Compound	Symmetry	Method	Estimated volumetric deformation potential of the energy gap [eV]
Ca5Al2P6	No. 55	ML-r²SCAN	0.47